Formula & Method & Remark & Result \\
\hline
amorphous Ga$_5$Ge$_{10}$As$_{40}$S$_{45}$ (at.%) & ML-HSE & a learned potential made the glass & estimated energy gap excluding band tails 2.2 eV \\
amorphous Al66Si17Mg17 oxide & ML-HSE & a learned potential made the glass & estimated bandgap energy with band tails included 5.2 eV \\
amorphous Ge$_{20}$Si$_{11}$As$_{26}$S$_{43}$ (at.%) & ML-HSE & a learned potential made the glass & estimated energy gap excluding band tails 2.3 eV \\
amorphous Ge50Sb42Te8 & ML-r²SCAN+D3 & a learned potential made the glass & estimated energy gap excluding band tails 1.1 eV \\
amorphous Ga$_{16}$Sb$_5$Se$_{59}$S$_{20}$ (at.%) & ML-r²SCAN+D3 & a learned potential made the glass & estimated energy gap excluding band tails 1.2 eV \\
amorphous (Y$_2$O$_3$)$_{0.476}$(SiO$_2$)$_{0.413}$(Al$_2$O$_3$)$_{0.071}$(La$_2$O$_3$)$_{0.04}$ & ML-r²SCAN & a learned potential made the glass & estimated bandgap energy with band tails included 4.4 eV \\
amorphous Sb$_{29}$Te$_{71}$ (at.%) & ML-HSE & a learned potential made the glass & estimated energy gap excluding band tails 1.1 eV \\
amorphous Bi$_9$Sb$_5$Te$_{86}$ (at.%) & ML-r²SCAN+D3 & a learned potential made the glass & estimated energy gap excluding band tails 0.9 eV \\
amorphous (SiO$_2$)$_{0.701}$(La$_2$O$_3$)$_{0.149}$(Sc$_2$O$_3$)$_{0.149}$ & ML-HSE & a learned potential made the glass & estimated bandgap energy with band tails included 5.7 eV \\
amorphous Ge$_{11}$Si$_{23}$Te$_{66}$ (at.%) & ML-r²SCAN+D3 & a learned potential made the glass & estimated energy gap excluding band tails 1.2 eV \\
amorphous Sc52Sr48 oxynitride with 28% N & ML-r²SCAN & a learned potential made the glass & estimated bandgap energy with band tails included 2.4 eV \\
amorphous Sr$_{12}$Ga$_5$Sb$_{35}$Te$_{34}$S$_{14}$ (at.%) & ML-HSE & a learned potential made the glass & estimated energy gap excluding band tails 1.6 eV \\
amorphous Ge$_{18}$Si$_6$As$_{14}$Se$_{62}$ (at.%) & ML-r²SCAN+D3 & a learned potential made the glass & estimated energy gap excluding band tails 1.8 eV \\
amorphous As$_{21}$Sb$_{15}$Te$_{64}$ (at.%) & ML-HSE & a learned potential made the glass & estimated energy gap excluding band tails 1.2 eV \\
amorphous La67Al25Sb8 oxide & ML-r²SCAN & a learned potential made the glass & estimated bandgap energy with band tails included 3.8 eV \\
amorphous Si$_4$Sb$_9$Te$_{24}$Se$_{63}$ (at.%) & ML-HSE & a learned potential made the glass & estimated energy gap excluding band tails 1.6 eV \\